Estimates, from a fitted model

# ML-estimated Debye temperature θ_D [K]
ZrZn₉Ni₃ is 342
Ba₀.₆₃Sr₀.₃₇Pb₃ is 128
Mn₂Ca₃Ag₂P₄ is 316
Eu₀.₉₄F₀.₀₆HgPb is 137
CeSbRuPt₂ is 211
ScMn₄In is 366
Re₀.₈₃Mo₀.₁₇ is 365
Cd₀.₀₁Mg₀.₉₉Mn₆Sn₆ is 315
Zr₀.₈Ti₀.₂Zn₂ is 338
Cs₅Pb₂O₆ is 159
Zn₀.₂₅Be₀.₇₅SiAs₂ is 425
LaCu₀.₄Te₁.₉Se₀.₁ is 212
Tb3Ga is 189
Na₄.₀₉Mg₁.₉₁ is 215
DyInNi is 247
Te₂PbF is 145
Ho6Te2Rh is 186
Sb₂Tl is 133
P4/nmm LaPt₃Bi is 187
Sr₂Sc₃(VO)₂ is 330
GdBi₂Pt₂ is 156
P4/nmm LaCu₀.₉₇Sb₁.₆Ge₀.₄ is 264
Ta3Pd6Ru is 316
Ce₀.₆Dy₀.₄P₆.₂ is 361